Task: estimate the ML-DFT-r2SCAN result for Sr3Pt4Al2 [C2/m].
Answer: S-wave velocity V_S 1.8 km/s

Q: What does ML-r²SCAN+U give for MgMn2O6Sr [R3] (evaluated at temperature T = 300 K)?
A: The percentage contribution of tunneling to thermal conductivity is 7.

Task: estimate the ML-DFT-r2SCAN result for Si5Al [I4/mcm].
Answer: visible light transmittance of a 10 nm film 28 %

Q: What does ML-DFT-r2SCAN give for Ba7O48Ta16Ti [P-31m]?
A: The r2SCAN band gap without spin-orbit coupling is 1.1 eV.